intermetallic LaSc3Al4 in P4/mmm, No. 123 / ML-r²SCAN / average interband ε₂ between 800 and 2500 nm 29.5
CaAu4Mo4 in P63/mmc / ML-r²SCAN / average interband ε₂ between 800 and 2500 nm 40.5
SrInAu6 in I4/mmm / ML-r²SCAN / average interband ε₂ between 800 and 2500 nm 42.1
Ni3ZnAlSi2 (nickel zinc aluminum silicide) in Imm2, No. 44 / ML-r²SCAN / average interband ε₂ between 800 and 2500 nm 23.8
intermetallic HoZnTa in Pnma, No. 62 / ML-r²SCAN / average interband ε₂ between 800 and 2500 nm 39.9
intermetallic Nb3GaCu4 in Pmmm, No. 47 / ML-r²SCAN / average interband ε₂ between 800 and 2500 nm 38.6
intermetallic ScTiNi2 in P4/mmm, No. 123 / ML-r²SCAN / average interband ε₂ between 800 and 2500 nm 26.3
Y3AgIn3Si2 (yttrium silver indium silicide) in P-62m, No. 189 / ML-r²SCAN / average interband ε₂ between 800 and 2500 nm 30.9
SrMgSi2 in P4/mmm / ML-r²SCAN / average interband ε₂ between 800 and 2500 nm 15.7
intermetallic CaZrRh2 in P4/mmm, No. 123 / ML-r²SCAN / average interband ε₂ between 800 and 2500 nm 37.3
WFe2Se10S4 in P4mm, No. 99 / ML-r2SCAN+rVV10 / average interband ε₂ between 800 and 2500 nm 4.8
TbPd2Si2 (terbium palladium silicide) in I4/mmm, No. 139 / ML-r²SCAN / average interband ε₂ between 800 and 2500 nm 26.9
Ga3Ti3CuTe2 (gallium titanium copper telluride) in P-62m, No. 189 / ML-r²SCAN / average interband ε₂ between 800 and 2500 nm 34.2
intermetallic ZnPd2Cu2 in C2/m, No. 12 / ML-r²SCAN / average interband ε₂ between 800 and 2500 nm 20.2
SrRh3AgAu in P-6m2 / ML-r²SCAN / average interband ε₂ between 800 and 2500 nm 45.8
Mg5Zr6Zn4B10Ru25 in C2/m, No. 12 / ML-r²SCAN / average interband ε₂ between 800 and 2500 nm 42.0